Crystal & Symmetry & Method & Result \\
\hline
Ag$_2$HfSe$_3$ & C2/m & ML-r2SCAN & ε$_{elec}$ from r2SCAN 9.2 \\
LiMgSb & P4/nmm & ML-r2SCAN & optical dielectric constant 8.8 \\
Ag$_3$SnF$_7$ & Pm & ML-r2SCAN & optical dielectric constant 2.90 \\
GdGaO3 & C2/c & ML-HSE06 & optical dielectric constant 3.55 \\